Estimated by a model fitted to DFT

| formula | symmetry | system | functional | remark | result |
|---|---|---|---|---|---|
| MgO | Fm-3m | vacancy on the Mg sublattice with the Lu_Mg substitutional defect as its nearest neighbour | surrogate HSE06 | shallow levels aren't counted | (+1/0) level measured from the valence band maximum 0.41 eV |
| quartz-type GeO2 | - | one Al atom in place of a host Ge atom as a nearest neighbour of Te substituting for O | ML-HSE06 | shallow levels aren't counted | thermodynamic charge transition level (+4/+3) from the valence band 0.55 eV |
| cubic Y2O3 | Ia-3 | nearest-neighbor pair of a H atom at an interstitial site and a H interstitial | estimated HSE06 | shallow levels aren't counted | thermodynamic charge transition level (+2/0) from the valence band 2.93 eV |
| sinoite (Si2N2O) | - | C on N's site next to Re on Si's site | estimated HSE06 | shallow levels aren't counted | transition level above valence band (0/-1) 4.44 eV |
| silicon | - | F_i interstitial next to an extra, interstitial iron atom | ML-predicted HSE06 | shallow levels aren't counted | (+1/0) level measured from the valence band maximum 0.33 eV |
| zinc-blende ZnSe | - | F occupying one Se site and the I-on-Se substitution side by side | surrogate HSE06 | shallow levels aren't counted | +2/0 level relative to the VBM 1.83 eV |
| A-type La2O3 | - | nearest-neighbor pair of a Na atom at an interstitial site and substitutional Se on the O sublattice | surrogate HSE06 | shallow levels aren't counted | position of the +1/-1 level above the VBM 5.01 eV |
| bixbyite In2O3 | Ia-3 | Br-on-O substitution in the first coordination shell of substitutional Fe on the In site | ML-HSE06 | shallow levels aren't counted | transition level above valence band (+1/0) 1.87 eV |
| monoclinic HfO2 | P21/c | single Zr atom replacing Hf next to the Be_Hf substitutional defect | ML-predicted HSE06 | shallow levels aren't counted | 0/-2 level relative to the VBM 1.4 eV |
| θ-Al2O3 | - | nearest-neighbor pair of nitrogen substituting for oxygen and a boron atom occupying an aluminum site | estimated HSE06 | shallow levels aren't counted | transition level above valence band (+1/0) 1.78 eV |
| bixbyite Sc2O3 | - | complex of a vacancy left by a missing Sc atom and substitutional Sn on the Sc site at nearest-neighbour separation | estimated HSE06 | shallow levels aren't counted | energy of the +2/+1 transition above the valence band top 0.65 eV |
| m-ZrO2 | - | complex of Se replacing an O atom and Ti in place of one Zr atom | ML-HSE06 | shallow levels aren't counted | transition level above valence band (-1/-2) 5.07 eV |
| zinc-blende SiGe | F-43m | complex of Ga substituting for Si and a Pt atom occupying a Si site, an ordered alloy | ML-HSE06 | shallow levels aren't counted | ε(-1/-2) referenced to the valence band edge 0.82 eV |
| α-quartz SiO2 | - | substitutional Zn on the Si site as a nearest neighbour of substitutional Ge on the Si site | surrogate HSE06 | shallow levels aren't counted | +1/0 ionization level above the VBM 0.51 eV |
| wurtzite ZnO | - | La_Zn-V_Zn pair | ML-predicted HSE06 | shallow levels aren't counted | transition level above valence band (0/-1) 0.78 eV |
| β-Ga2O3 | C2/m | P at a site normally held by O paired with Nb on the Ga sublattice at nearest-neighbour distance | ML-HSE06 | shallow levels aren't counted | transition level above valence band (+3/+1) 1.72 eV |
| wurtzite GaN | - | nearest-neighbour pair of C substituting for Ga and interstitial Ga | ML-predicted HSE06 | shallow levels aren't counted | transition level above valence band (+4/+2) 0.95 eV |
| 3C-SiC | - | complex of Be at a Si site and Ge in place of one Si atom | ML-estimated HSE06 | shallow levels aren't counted | ε(-1/-2) above the valence band maximum 1.29 eV |
| bulk 2H-MoS2 | - | selenium replacing a sulfur atom paired with substitutional strontium on the molybdenum sublattice | ML-predicted HSE06 | shallow levels aren't counted | transition level above valence band (-1/-2) 0.74 eV |
| Cu2O | Pn-3m | Nb_Cu-Ti_Cu pair | ML-HSE06 | shallow levels aren't counted | transition level above valence band (+3/+2) 0.53 eV |
| cubic diamond (C) | - | Al_C substitution next to interstitial cobalt | estimated HSE06 | shallow levels aren't counted | transition level for +1/0 relative to the VBM 0.41 eV |
| bulk hexagonal BN | - | single H interstitial and Ag on the B sublattice on neighbouring sites | ML-predicted HSE06 | shallow levels aren't counted | energy of the +1/0 transition above the valence band top 0.49 eV |
| wurtzite BeO | P63mc | 1NN complex of a single N atom replacing O with substitutional Ti on the Be site | surrogate HSE06 | shallow levels aren't counted | location of ε(+2/+1) above the valence band edge 0.24 eV |
| zircon (ZrSiO4) | - | complex of a Ca_Si substitution and an extra, interstitial Cu atom | ML-predicted HSE06 | shallow levels aren't counted | thermodynamic +3/+2 level above the valence band 0.21 eV |
| HfZrO4 | Pc | Zn occupying one Hf site adjacent to a single Mn interstitial, an ordered alloy | estimated HSE06 | shallow levels aren't counted | energy of the +4/+3 transition above the valence band top 0.88 eV |
| crystalline InGaZnO4, with Ga and Zn ordered in rows | - | nearest-neighbour pair of substitutional Zr on the Ga site and substitutional W on the Ga site | estimated HSE06 | shallow levels aren't counted | transition level above valence band (+4/+3) 1.77 eV |
| zinc-blende GaAs | - | complex of Ti substituting for Ga and Y substituting for Ga at nearest-neighbour separation | estimated HSE06 | shallow levels aren't counted | +1/0 level, VBM-referenced 0.72 eV |
| 2H-WSe2 | P63/mmc | nearest-neighbor pair of interstitial Li and Mg in place of one W atom | surrogate HSE06 | shallow levels aren't counted | +1/0 ionization level above the VBM 0.04 eV |
| wurtzite AlN | - | Ta substituting for Al in the first coordination shell of the Na-on-Al substitution | surrogate HSE06 | shallow levels aren't counted | ε(0/-1) referenced to the valence band edge 4.56 eV |
| zinc-blende InP | F-43m | substitutional Mo on the In site and P occupying one In site on neighbouring sites | ML-HSE06 | shallow levels aren't counted | +3/+2 level relative to the VBM 0.48 eV |
| beta-Si3N4 | - | Fe on the Si sublattice directly beside a single Al atom replacing Si | ML-estimated HSE06 | shallow levels aren't counted | E(-1/-2) − E_VBM 1.9 eV |
| rutile SnO2 | - | N occupying one O site in the first coordination shell of interstitial F | ML-HSE06 | shallow levels aren't counted | transition level above valence band (+1/-1) 1.49 eV |